Properties predicted by machine learning for known or invented materials (not calculations).

C14H10S5 (P-1)
functional: ML-r²SCAN+rVV10
conduction-band effective mass: 4.1 m₀

Ag2CoF5 (C2/m)
functional: ML-r²SCAN
conduction-band effective mass: 19.1 m₀

Cs2RbOCl (Cmcm)
functional: ML-r²SCAN+rVV10
conduction-band effective mass: 0.43 m₀

Zn4Ga4BiRu3O16 (P21)
functional: ML-r²SCAN
conduction-band effective mass: 9.7 m₀

Cd2Ta2O7 (Fd-3m)
functional: ML-r²SCAN
conduction-band effective mass: 0.34 m₀

Cs3Sb2Cl9 (P-3m1)
functional: ML-r²SCAN+rVV10
conduction-band effective mass: 0.64 m₀

triclinic Ba$_{2}$RaInGa$_{2}$H$_{15}$ (P1)
functional: ML-r²SCAN
conduction-band effective mass: 0.90 m₀

monoclinic Mn$_{3}$(SeO$_{3}$)$_{4}$ (P2$_{1}$/c)
functional: ML-r²SCAN
conduction-band effective mass: 6.7 m₀

cubic Fr$_{2}$RuBr$_{6}$ (Fm$\bar{3}$m)
functional: ML-r²SCAN+rVV10
conduction-band effective mass: 7.4 m₀

PaScS4 (C2/m, no. 12)
functional: ML-r²SCAN+rVV10
conduction-band effective mass: 4.3 m₀

monoclinic K$_{6}$Mg$_{2}$PaNbCd$_{2}$O$_{12}$ (C2/m)
functional: ML-r²SCAN+U
conduction-band effective mass: 1.82 m₀

triclinic TiSnSb$_{2}$Rh$_{2}$O$_{12}$ (P$\bar{1}$)
functional: ML-r²SCAN
conduction-band effective mass: 1.35 m₀

orthorhombic LaSH (Ama2)
functional: ML-r²SCAN
conduction-band effective mass: 0.48 m₀

trigonal GeMo$_{2}$O$_{8}$ (P$\bar{3}$1c)
functional: ML-r²SCAN+rVV10
conduction-band effective mass: 2.43 m₀

triclinic Bi$_{2}$CdTiO$_{6}$ (P1)
functional: ML-r²SCAN
conduction-band effective mass: 0.93 m₀

tetragonal KBiCa$_{2}$O$_{4}$ (I$\bar{4}$m2)
functional: ML-r²SCAN
conduction-band effective mass: 0.36 m₀

monoclinic CsTlSiTe$_{2}$S (C2/m)
functional: ML-r²SCAN+rVV10
conduction-band effective mass: 0.93 m₀

monoclinic CH$_{6}$Cl$_{6}$N$_{3}$Sb (P2$_{1}$/c)
functional: ML-r²SCAN+rVV10
conduction-band effective mass: 1.71 m₀

triclinic C$_{10}$H$_{12}$As$_{2}$O (P$\bar{1}$)
functional: ML-r²SCAN+rVV10
conduction-band effective mass: 3.5 m₀

Na2Er2B2TeO10 (Pna21)
functional: ML-r²SCAN
conduction-band effective mass: 0.68 m₀

BaScO(AsO4) (C2/c)
functional: ML-r²SCAN
conduction-band effective mass: 0.55 m₀

triclinic TlMn$_{2}$BaO$_{6}$ (P1)
functional: ML-r²SCAN+U
conduction-band effective mass: 0.81 m₀

monoclinic Eu$_{2}$GeO$_{4}$ (P2$_{1}$/c)
functional: ML-r²SCAN
conduction-band effective mass: 0.46 m₀

orthorhombic Rb$_{2}$VBr$_{3}$F (Immm)
functional: ML-r²SCAN+U+rVV10
conduction-band effective mass: 1.16 m₀